A fitted model's guesses for possibly hypothetical materials (not calculations).

monoclinic Sr2InNbO6 (strontium indium niobium oxide) (C2/m, #12) | ML-r²SCAN | distance to the next valence band: 0.010 eV
La2Te3InGa4 (P-4m2) | ML-r²SCAN | Debye temperature: 201 K
monoclinic sodium hexafluoroaluminate (P21/c, #14) | ML-r²SCAN | total infrared intensity: 2101 km/mol
orthorhombic Ti-Rh-Ir compound Ti2RhIr (Cmcm, #63) | ML-r²SCAN | formation energy with spin-orbit coupling: -0.91 eV/atom
tetragonal La2VS4 (lanthanum vanadium sulfide) (P42mc, #105) | ML-r²SCAN+rVV10 shifted to the HSE06 gap | direct absorption at 589 nm: 6.2 per μm
orthorhombic FrHTe (Amm2, #38) | ML-HSE06 | estimated band gap with spin-orbit coupling: 0.84 eV
Si (P63/mmc), B on Si's site, in the growth that favours it most | ML-r²SCAN with HSE06 band edges (remark: further charges may be stable) | formation energy with Fermi level at valence band top (charge 0): 1.01 eV
orthorhombic Mo5Pd9S7 (molybdenum palladium sulfide) (Amm2, #38) | ML-r²SCAN | rms Fermi velocity: 1.83 ×10⁵ m/s
orthorhombic K2MgF4 (potassium magnesium fluoride) (Ama2, #40) | ML-r²SCAN | estimated least direct gap: 7.44 eV
leiteite zinc metaarsenite | ML-r²SCAN | Poisson ratio: 0.259
monoclinic CaMn2Cl6 (calcium manganese chloride) (C2/m, #12) | ML-r²SCAN+U+rVV10 | magnon bandwidth: 2.12 meV
orthorhombic BeCaV2O7 (beryllium calcium vanadium oxide) (Pnma, #62) | ML-r²SCAN | birefringence: 0.077